Estimates, from a fitted model

ML-estimated band gap [electronvolts]
Xe0.2O0.8 | 4.45
Ca2SiS4 (calcium thiosilicate) (P21, No. 4) | 3.73
YAsSe0.16S3.84 | 2.24
KGdSe2 | 3.10
Be0.8Zn0.2O | 7.47
EuBeSiO4 | 3.26
Cu2V2Se7 | 0.53
BeAg2SiSe4 | 2.77